Rough figures, taken from calculations and perturbed at random

1. alpha-quartz silica (P3₂21), V_Si–Sn_Si center: approximate HSE06 (remark: Sn_Si–v_Si(-1) can rearrange into a lower defect; Sn_Si–v_Si(-2) can rearrange into a lower defect; Sn_Si–v_Si(-2) may not be converged; Sn_Si–v_Si can rearrange into a lower defect) charge-state transition level (-/2-) referenced to the VBM 4.76 eV
2. diamond (carbon), Sn_C–Be_C center: approximate HSE06 charge-state transition level (-/2-) referenced to the VBM 5.21 eV
3. monoclinic ZrO2 (P21/c), Cl on O's site next to a vacancy of O: approximate HSE06 charge-state transition level (+/0) referenced to the VBM 4.51 eV
4. 4H-silicon carbide, complex of a vanadium dopant on a Si site and a C-on-Si antisite: approximate HSE06 charge-state transition level (0/-) referenced to the VBM 2.18 eV
5. monoclinic HfO2 (P21/c), Sr on Hf's site next to interstitial Li: approximate HSE06 (remark: at or just beyond a band edge in HSE06) charge-state transition level (-/2-) referenced to the VBM 6.04 eV
6. zinc-blende GaAs (F-43m), Mg on Ga's site next to Si on As's site: approximate HSE06 charge-state transition level (0/-) referenced to the VBM 0.68 eV
7. β-gallium oxide, Oᵢ–Sn_Ga center: approximate HSE06 (remark: Sn_Ga–O_i(+1) is lower with its parts further apart) charge-state transition level (+/-) referenced to the VBM 2.64 eV
8. α-germanium, Liᵢ–C_Ge center: approximate HSE06 (remark: the host may rearrange around C_Ge–Li_i(-1); at or just beyond a band edge in HSE06) charge-state transition level (+/-) referenced to the VBM 1.14 eV
9. θ-Al2O3 (C2/m), Hf on Al's site next to Hf on Al's site: approximate HSE06 charge-state transition level (+/0) referenced to the VBM 5.4 eV